Formula	Space group	Method	Elastic constant (C11) [GPa]
Fe2SbTe4	C2/m	ML-r2SCAN+rVV10	57